Neither calculated nor measured, every value below is a machine-learned model's estimate of what the named method would find. Some random noise has been added.

According to estimated HSE06, the pairing energy (neutral defects, energy released on pairing) for a complex of W at an interstitial site and W at an interstitial site in Si equals 1.1 eV.
Question: For elemental silicon containing an interstitial Ti atom attached to a dopant-vacancy complex of composition Al2V, what is the interstitial binding energy (relative to the existing neutral cluster and a distant neutral interstitial, positive if bound) in estimated HSE06? Answer: 1.9 eV.
Estimated HSE06 puts the binding energy (positive if they attract) (between neutral defects) for Ag_i-Cu_i in zinc-blende Si0.5Ge0.5 (F-43m, atomically ordered alloy) at 0.34 eV.
The binding energy (positive if they attract) (between neutral defects) obtained with estimated HSE06 for a defect pair of a substitutional Ru impurity and a substitutional Mn impurity in diamond-cubic Ge (Fd-3m) is about 1.0 eV.
The predicted binding energy (positive if they attract) (between neutral defects) for the zirconium–hafnium complex (Zr_i–Hf_i) in silicon (Si), using estimated HSE06, is about 2.1 eV.
[estimated HSE06] The cluster binding energy (isolated neutral vacancy and dopants minus the neutral cluster) for a single Mg2SiV defect in Ge is 2.66 eV.
Note that the estimated HSE06 binding energy (positive if they attract) (between neutral defects) for the (Sc_Ge–Se_Si) defect complex in zinc-blende Si₀.₅Ge₀.₅ (F4̄3m, an ordered alloy) is 2.26 eV.
What does estimated HSE06 give for the binding energy of the complex for neutral defects (positive means attraction) of Cr(Si)–Zn(Si) in zinc-blende Si₀.₅Ge₀.₅ (No. 216, atomically ordered alloy)? 0.6 eV.
For the binding energy for neutral pair from neutral constituents (> 0 is attractive) for a substitutional Sb dopant paired with a substitutional Al dopant in germanium, the estimated HSE06 value is 1.2 eV.
For the incremental binding energy (separate cluster and interstitial minus the combined complex, all neutral) of the defect in Si-I made by adding a single Pd interstitial to a dopant-vacancy complex of composition P3V, estimated HSE06 yields about 3.6 eV.
Density functional theory with estimated HSE06 puts the binding energy of the complex for neutral pair from neutral constituents (positive = bound) for the Sr–W complex (Sr_{Si}–W_{i}) in zinc blende SiGe (F-43m, alloy in an ordered configuration) at 2.0 eV.
With estimated HSE06, the pairing energy (positive = bound) for neutral defects for strontium substituting for germanium paired with vanadium substituting for silicon in zinc-blende SiGe (chemically ordered alloy) is 3.2 eV.
Applied to the Pt-Ga pair (Pt(Ge)–Ga(Si)) in zinc-blende SiGe (F-43m, an ordered alloy), estimated HSE06 gives the pair binding energy (isolated defects minus complex) for neutral pair from neutral constituents as -0.03 eV.
